Machine-learning estimates, not calculations

{"formula": "cubic Li2S (110)/spinel ZnAl2S4 (110) stack", "xc": "ML-estimated r2SCAN+rVV10", "work of interfacial separation [J/m^2]": 0.59}
{"formula": "Fm-3m Co(100) on I4/mmm Ca4As2O(001)", "xc": "ML-estimated r2SCAN+rVV10", "remark": "this method failed a lab check: work of separation", "work of interfacial separation [J/m^2]": 1.39}
{"formula": "P6/mmm MgB2(10-11) on Pm-3m TiRu(100)", "xc": "ML-estimated r2SCAN+rVV10", "work of interfacial separation [J/m^2]": 4.11}
{"formula": "B2 TiRe (100)/cubic NaF (100) stack", "xc": "ML-estimated r2SCAN+rVV10", "remark": "this method failed a lab check: work of separation", "work of interfacial separation [J/m^2]": 1.3}
{"formula": "tetragonal Mo2B (101)/cubic NbO (100) stack", "xc": "ML-estimated r2SCAN+rVV10", "work of interfacial separation [J/m^2]": 4.3}
{"formula": "hexagonal Pt2B (0001)/rhombohedral LaAlO3 (10-14) stack", "xc": "ML-estimated r2SCAN+rVV10", "remark": "this method failed a lab check: work of separation", "work of interfacial separation [J/m^2]": 1.36}
{"formula": "Immm Nb3B4(001) on C2/c ZnSiO3(100)", "xc": "ML-estimated r2SCAN+rVV10", "remark": "this method failed a lab check: work of separation", "work of interfacial separation [J/m^2]": 2.25}
{"formula": "rock-salt ThSe (100)/cubic NiAl (110) stack", "xc": "ML-estimated r2SCAN+rVV10", "work of interfacial separation [J/m^2]": 2.1}
{"formula": "tetragonal ZnCN2 (100)/orthorhombic Sr2Sn (001) stack", "xc": "ML-estimated r2SCAN+rVV10", "work of interfacial separation [J/m^2]": 1.59}
{"formula": "tetragonal PaAs2 (001)/orthorhombic BaPd (010) stack", "xc": "ML-estimated r2SCAN+rVV10", "work of interfacial separation [J/m^2]": 0.97}
{"formula": "cubic CoSi2 (110)/CsCl-type TbZn (110) stack", "xc": "ML-estimated r2SCAN+rVV10", "work of interfacial separation [J/m^2]": 2.99}
{"formula": "CsCl-type PrCd (110)/CrB-type TaB (010) stack", "xc": "ML-estimated r2SCAN+rVV10", "work of interfacial separation [J/m^2]": 3.47}
{"formula": "trirutile Bi2MgO6 (100)/cubic Xe (100) stack", "xc": "ML-estimated r2SCAN+rVV10", "work of interfacial separation [J/m^2]": 0.2}
{"formula": "C15 ScNi2 (110)/cubic BeS (110) stack", "xc": "ML-estimated r2SCAN+rVV10", "remark": "this method failed a lab check: work of separation", "work of interfacial separation [J/m^2]": 1.81}
{"formula": "cubic MgPd (100)/rhombohedral GeTe (11-20) stack", "xc": "ML-estimated r2SCAN+rVV10", "remark": "this method failed a lab check: work of separation", "work of interfacial separation [J/m^2]": 1.96}
{"formula": "monoclinic AlNbO4 (110)/orthorhombic K2Se3 (100) stack", "xc": "ML-estimated r2SCAN+rVV10", "work of interfacial separation [J/m^2]": 0.78}
{"formula": "I4/mmm Gd2BiO2(101) on Pm-3m VRh3(100)", "xc": "ML-estimated r2SCAN+rVV10", "work of interfacial separation [J/m^2]": 2.54}
{"formula": "Be(0001) on B-ended ScB2(11−21) (aluminium diboride structure)", "xc": "ML-estimated r2SCAN+rVV10", "remark": "this method has passed no lab check, and failed one on pairs that react", "work of separation (WoS) [J/m^2]": 3.71}
{"formula": "Pm-3m HoHg(110) on Pnma Sr3SiO(100)", "xc": "ML-estimated r2SCAN+rVV10", "remark": "this method failed a lab check: work of separation", "work of interfacial separation [J/m^2]": 1.33}
{"formula": "I4/mcm Fe2B(001) on P4/nmm WO3(001)", "xc": "ML-estimated r2SCAN+rVV10", "remark": "this method failed a lab check: work of separation", "work of interfacial separation [J/m^2]": 1.35}
{"formula": "cubic SrHg (100)/tetragonal MnIr (101) stack", "xc": "ML-estimated r2SCAN+rVV10", "work of interfacial separation [J/m^2]": 2.27}
{"formula": "P63/mmc Ti(10-11) on Pm-3m NdB6(111)", "xc": "ML-estimated r2SCAN+rVV10", "work of interfacial separation [J/m^2]": 3.72}
{"formula": "orthorhombic BiTi8O7 (010)/tetragonal Sn (100) stack", "xc": "ML-estimated r2SCAN+rVV10", "work of interfacial separation [J/m^2]": 1.12}
{"formula": "Pnnm Pd2B(101) on Pm-3m LiTl(100)", "xc": "ML-estimated r2SCAN+rVV10", "work of interfacial separation [J/m^2]": 2.26}